Surrogate-model predictions

Calculations on a N_i interstitial beside a chlorine interstitial in wurtzite AlN (space group P63mc) with ML-HSE06 yield a complex binding energy with E_F at the conduction band's bottom of -0.12 eV.
With surrogate HSE06, we obtain for the 1NN complex of the S interstitial with the F_S substitutional defect in zinc-blende ZnS a Fermi-level-dependent binding energy at the conduction band's bottom of 1.79 eV.
Calculations on Co migration by the interstitial mechanism in GaAs (space group F-43m) (zinc-blende, charge +2) with surrogate r2SCAN yield a kinetic barrier to long-range diffusion of 0.5 eV.
Calculations on a Cu interstitial paired with an O_i interstitial in c-Si with ML-estimated HSE06 (remark: shallow levels aren't counted) yield a +1/0 level relative to the VBM of 1.07 eV.
Calculations on the Cl-on-F substitution immediately neighbouring N on the F sublattice in fluorite CaF2 with surrogate HSE06 yield an equilibrium binding energy at mid-gap of 0.46 eV.
With ML-predicted HSE06, we obtain for the first-neighbour pair formed by a vacancy left by a missing Zr atom and a single Zr vacancy in HfZrO4 (space group Pc) (an ordered alloy) an energy released by the reaction v_Zr(-4) + v_Zr(-2) → v_Zr–v_Zr(-6) of -0.06 eV.
Calculations on Be substituting for Ga with a single C atom replacing Ga as its nearest neighbour in zinc-blende GaP with estimated HSE06 yield a binding energy at E_F = mid-gap of 0.37 eV.
Calculations on Ca substituting for Al beside a Be_Al substitution in alpha-Al2O3 (space group R-3c) with estimated HSE06 (remark: shallow levels aren't counted) yield a thermodynamic +2/+1 level above the valence band of 0.28 eV.
Calculations on La at a site normally held by B paired with As occupying one B site at nearest-neighbour distance in cubic BAs with surrogate HSE06 yield a fixed-charge binding energy (q = 0) of 0.08 eV.
Calculations on Nb on Si's site next to Se on O's site in α-quartz SiO2 with surrogate HSE06 yield a binding energy with the Fermi level at the conduction band's bottom of 1.12 eV.
With ML-r2SCAN, we obtain for Mn atom at an interstitial site, q = +3 in Cu2O (space group Pn-3m) (cuprite) a kinetic barrier to long-range diffusion of 0.62 eV.
Calculations on the 1NN complex of one Sn atom in place of a host Zr atom with Se occupying one O site in zircon (ZrSiO4) with ML-predicted HSE06 (remark: shallow levels aren't counted) yield a transition level above valence band (+3/+2) of 0.33 eV.
With surrogate HSE06, we obtain for a C_S substitution paired with a Sr_Mo substitution in 2H-MoS2 (space group P63/mmc) a binding energy (attraction positive) for C_S(0) + Sr_Mo(0) → C_S–Sr_Mo(0) of 1.4 eV.
Calculations on the C_O-Mg_La pair in hexagonal La2O3 with ML-HSE06 (remark: shallow levels aren't counted) yield a (+5/+3) level measured from the valence band maximum of 2.58 eV.
With surrogate HSE06, we obtain for a nearest-neighbor pair of interstitial C and a Sr atom occupying a Ga site in monoclinic Ga2O3 a charge-conserving binding energy for Sr_Ga(-1) + C_i(+2) → Sr_Ga–C_i(+1) of 1.12 eV.
With surrogate HSE06, we obtain for As atom at an interstitial site [-1] in YOF (rhombohedral) an energy barrier for diffusion (excluding formation) of 1.13 eV.
With estimated HSE06, we obtain for C on B's site next to Si on B's site in cubic BN (remark: shallow levels aren't counted) a +2/0 charge-state transition energy above the VBM of 4.04 eV.
Calculations on the Si_N-Mn_i complex in β-Si3N4 with ML-estimated HSE06 (remark: shallow levels aren't counted) yield a 0/-1 level, VBM-referenced of 4.53 eV.
Calculations on Zr on the Zn site next to a V_O vacancy in crystalline InGaZnO4, with Ga and Zn ordered in rows with estimated HSE06 yield a binding energy evaluated at the conduction band's bottom of -0.16 eV.
Calculations on As migration by the interstitial mechanism in ZnSe (space group F-43m) (zinc-blende, charge +1) with ML-estimated r2SCAN yield an energy barrier for diffusion (excluding formation) of 0.56 eV.
Calculations on Si on O's site next to interstitial H in wurtzite ZnO with ML-predicted HSE06 yield a fixed-charge binding energy for Si_O(+4) + H_i(+1) → Si_O–H_i(+5) of -1.1 eV.
Calculations on a nearest-neighbor pair of Ga on the In site and Fe in place of one In atom in bixbyite In2O3 with surrogate HSE06 yield a complex binding energy with E_F at the host's own trapped hole's level of 0.01 eV.
Calculations on diffusing Sb interstitials, q = +3 in zinc-blende AlAs with ML-estimated r2SCAN yield a hopping barrier for long-range diffusion of 1.61 eV.
With estimated HSE06, we obtain for S on As's site next to interstitial N in CuAu-I ordered InGaAs2 (space group P-4m2) (an ordered alloy) a binding energy with the Fermi level at the valence band's top of 0.04 eV.
Calculations on the nearest-neighbour configuration of an interstitial C atom and an interstitial Fe atom in monoclinic ZrO2 with ML-HSE06 yield a Fermi-level-dependent binding energy at the host's own trapped hole's level of -1.73 eV.
Calculations on the Co_i defect adjacent to Na at a site normally held by Hf in polar orthorhombic HfO2 with ML-estimated HSE06 (remark: shallow levels aren't counted) yield a +3/+2 ionization level above the VBM of 0.41 eV.
With ML-estimated HSE06, we obtain for O in place of one C atom next to interstitial Be in 4H-SiC a complex binding energy with E_F at the valence band's top of -2.09 eV.
Calculations on Sc at a Sn site next to a Sr_Sn substitution in tetragonal rutile SnO2 with surrogate HSE06 yield a binding energy for Sc_Sn(-1) + Sr_Sn(-2) → Sc_Sn–Sr_Sn(-3) of -0.76 eV.
With ML-HSE06, we obtain for Bi interstitial carrying total charge +1 in C (space group Fd-3m) (diamond-cubic) an activation energy for migration of 5.02 eV.
Calculations on interstitial As in the +1 charge state in bixbyite Y2O3 with ML-r2SCAN yield a migration enthalpy of 1.02 eV.
Calculations on Al at a Ge site next to Pd in place of one Ge atom in alpha-Ge with estimated HSE06 yield a binding energy (positive if they attract) (Al_Ge(-1) + Pd_Ge(0) → Al_Ge–Pd_Ge(-1)) of 0.4 eV.
With ML-HSE06, we obtain for an interstitial Ge atom in the first coordination shell of Ba on the Ge sublattice in rutile GeO2 a binding energy in the neutral charge state of 6.76 eV.